Surrogate-model predictions

Task: estimate the ML-HSE result for interstitial O neighboring Se replacing O (O$_{\mathrm{i}}$–Se$_{\mathrm{O}}$) in polar orthorhombic hafnium oxide [Pca2$_{1}$].
Answer: binding energy (positive if they attract) (Se_O(+4) + O_i(+1) → Se_O–O_i(+5)) 1.87 eV

Q: What does estimated HSE give for a vacancy of Zr next to interstitial Cu in monoclinic ZrO2 [P21/c]?
A: The binding energy (positive if they attract) (v_Zr(-1) + Cu_i(+2) → v_Zr–Cu_i(+1)) is 2.57 eV.

Q: What does surrogate HSE give for Se replacing S neighboring B replacing Mo (Se$_{\mathrm{S}}$–B$_{\mathrm{Mo}}$) in molybdenite (molybdenum disulfide) [P6$_{3}$/mmc]?
A: The binding energy (positive if they attract) (between neutral defects) is 0.21 eV.

Q: What does ML-estimated HSE give for interstitial O neighboring Sc replacing Si (O$_{\mathrm{i}}$–Sc$_{\mathrm{Si}}$) in α-quartz silica [P3$_{2}$21]?
A: The binding energy (positive if they attract) (Sc_Si(-1) + O_i(-2) → Sc_Si–O_i(-3)) is -0.97 eV.

Task: estimate the estimated HSE result for P replacing In neighboring Ga replacing In (P$_{\mathrm{In}}$–Ga$_{\mathrm{In}}$) in bixbyite indium oxide [Ia$\bar{3}$].
Answer: binding energy (positive if they attract) (Ga_In(0) + P_In(+2) → Ga_In–P_In(+2)) 0.29 eV

Q: What does ML-estimated HSE give for In on Hf's site next to a vacancy of Hf in HfSiO4 [I41/amd]?
A: The binding energy (positive if they attract) (Fermi level at mid-gap) is -1.24 eV.

Task: estimate the estimated HSE result for the Sn vacancy neighboring Te replacing O (V$_{\mathrm{Sn}}$–Te$_{\mathrm{O}}$) in alpha-tin monoxide.
Answer: binding energy (positive if they attract) (between neutral defects) 2.03 eV

Task: estimate the ML-HSE result for Sc on Zr's site next to Zn on Hf's site in HfZrO4 [Pc] (an ordered alloy).
Answer: binding energy (positive if they attract) (Fermi level at mid-gap) -0.2 eV

Task: estimate the estimated HSE result for a H interstitial neighboring a Be interstitial (H$_{\mathrm{i}}$–Be$_{\mathrm{i}}$) in 3C-silicon carbide [F$\bar{4}$3m].
Answer: binding energy (positive if they attract) (Be_i(+2) + H_i(-1) → Be_i–H_i(+1)) 2.16 eV

Task: estimate the ML-predicted HSE result for As on Al's site next to Hf on Al's site in rhombohedral LaAlO3 [R-3c].
Answer: binding energy (positive if they attract) (Fermi level at the conduction band's bottom) 0.57 eV

Q: What does ML-estimated HSE give for a F interstitial neighboring Ge replacing Zn (F$_{\mathrm{i}}$–Ge$_{\mathrm{Zn}}$) in zinc selenide (ZnSe)?
A: The binding energy (positive if they attract) (Ge_Zn(+2) + F_i(-1) → Ge_Zn–F_i(+1)) is 1 eV.

Task: estimate the surrogate HSE result for Zr on Al's site next to interstitial Cr in α-Al2O3 [R-3c].
Answer: binding energy (positive if they attract) (Zr_Al(+1) + Cr_i(+3) → Zr_Al–Cr_i(+4)) -1.18 eV

Task: estimate the ML-predicted HSE result for a Li interstitial neighboring O replacing N (Li$_{\mathrm{i}}$–O$_{\mathrm{N}}$) in β-silicon nitride.
Answer: binding energy (positive if they attract) (Fermi level at the conduction band's bottom) 0.92 eV

Task: estimate the ML-HSE result for the N vacancy neighboring Ta replacing B (V$_{\mathrm{N}}$–Ta$_{\mathrm{B}}$) in h-boron nitride.
Answer: binding energy (positive if they attract) (Ta_B(+2) + v_N(+1) → Ta_B–v_N(+3)) 0.31 eV

Task: estimate the estimated HSE result for Cd on Ga's site next to interstitial N in zinc-blende GaAs [F-43m].
Answer: binding energy (positive if they attract) (Fermi level at the conduction band's bottom) -0.33 eV

Task: estimate the ML-estimated HSE result for Cl on O's site next to interstitial K in Cu2O [Pn-3m].
Answer: binding energy (positive if they attract) (between neutral defects) 1.54 eV

Q: What does estimated HSE give for Y replacing Ti neighboring W replacing Ti (Y$_{\mathrm{Ti}}$–W$_{\mathrm{Ti}}$) in antiferrodistortive strontium titanate?
A: The binding energy (positive if they attract) (W_Ti(+1) + Y_Ti(-1) → W_Ti–Y_Ti(0)) is -0.07 eV.

Q: What does ML-estimated HSE give for a F interstitial neighboring Ag replacing Zn (F$_{\mathrm{i}}$–Ag$_{\mathrm{Zn}}$) in zinc oxide (ZnO)?
A: The binding energy (positive if they attract) (between neutral defects) is 0.75 eV.

Task: estimate the surrogate HSE result for Be on Si's site next to Ga on Si's site in zinc-blende SiGe [F-43m] (an ordered alloy).
Answer: binding energy (positive if they attract) (Be_Si(-2) + Ga_Si(-1) + h⁺ → Be_Si–Ga_Si(-2)) -0.24 eV

Task: estimate the ML-estimated HSE result for a Cl interstitial neighboring Li replacing Ga (Cl$_{\mathrm{i}}$–Li$_{\mathrm{Ga}}$) in β-gallium oxide.
Answer: binding energy (positive if they attract) (Li_Ga(0) + Cl_i(+1) → Li_Ga–Cl_i(+1)) 1.72 eV

Task: estimate the ML-predicted HSE result for the Ga vacancy neighboring Se replacing P (V$_{\mathrm{Ga}}$–Se$_{\mathrm{P}}$) in gallium phosphide (GaP).
Answer: binding energy (positive if they attract) (Se_P(+1) + v_Ga(-2) → Se_P–v_Ga(-1)) 1.42 eV

Q: What does surrogate HSE give for a Cu interstitial neighboring Mn replacing Ga (Cu$_{\mathrm{i}}$–Mn$_{\mathrm{Ga}}$) in gallium nitride (GaN)?
A: The binding energy (positive if they attract) (Mn_Ga(+1) + Cu_i(+1) → Mn_Ga–Cu_i(+2)) is 0.38 eV.

Task: estimate the ML-estimated HSE result for a complex of a Na substitutional on Sc and a Sr substitutional on Sc in cubic Sc2O3 [Ia-3, no. 206].
Answer: binding energy (positive if they attract) (Na_Sc(0) + Sr_Sc(0) → Na_Sc–Sr_Sc(0)) 0.96 eV

Task: estimate the estimated HSE result for a F interstitial neighboring Na replacing Mg (F$_{\mathrm{i}}$–Na$_{\mathrm{Mg}}$) in magnesium oxide (MgO).
Answer: binding energy (positive if they attract) (Na_Mg(-1) + F_i(-1) → Na_Mg–F_i(-2)) -0.03 eV

Task: estimate the ML-HSE result for Re replacing Cd neighboring P replacing Te (Re$_{\mathrm{Cd}}$–P$_{\mathrm{Te}}$) in cadmium telluride (CdTe).
Answer: binding energy (positive if they attract) (Fermi level at mid-gap) 0.53 eV

Task: estimate the ML-predicted HSE result for interstitial O neighboring Ti replacing Y (O$_{\mathrm{i}}$–Ti$_{\mathrm{Y}}$) in cubic yttrium oxide.
Answer: binding energy (positive if they attract) (Ti_Y(+1) + O_i(0) → Ti_Y–O_i(+1)) 0.46 eV

Q: What does ML-predicted HSE give for In replacing Sn neighboring In replacing Sn (In$_{\mathrm{Sn}}$–In$_{\mathrm{Sn}}$) in rutile tin dioxide [P4$_{2}$/mnm]?
A: The binding energy (positive if they attract) (In_Sn(-1) + In_Sn(-1) → In_Sn–In_Sn(-2)) is -0.39 eV.

Q: What does estimated HSE give for O on Se's site next to interstitial C in 2H-WSe2 [P63/mmc]?
A: The binding energy (positive if they attract) (O_Se(0) + C_i(+2) → O_Se–C_i(+2)) is 0.63 eV.

Task: estimate the surrogate HSE result for P on S's site next to P on S's site in 2H-WS2 [P63/mmc].
Answer: binding energy (positive if they attract) (Fermi level at the conduction band's bottom) -0.29 eV

Q: What does estimated HSE give for N replacing O neighboring In replacing Zr (N$_{\mathrm{O}}$–In$_{\mathrm{Zr}}$) in zircon-type ZrSiO$_{4}$?
A: The binding energy (positive if they attract) (Fermi level at the valence band's top) is 1.58 eV.

Task: estimate the surrogate HSE result for a K interstitial neighboring a Cu interstitial (K$_{\mathrm{i}}$–Cu$_{\mathrm{i}}$) in carbon (C) [Fd$\bar{3}$m].
Answer: binding energy (positive if they attract) (Cu_i(0) + K_i(+1) → Cu_i–K_i(+1)) 0.71 eV

Q: What does ML-estimated HSE give for a Co interstitial neighboring a C interstitial (Co$_{\mathrm{i}}$–C$_{\mathrm{i}}$) in silicon (Si)?
A: The binding energy (positive if they attract) (Fermi level at the conduction band's bottom) is 1.7 eV.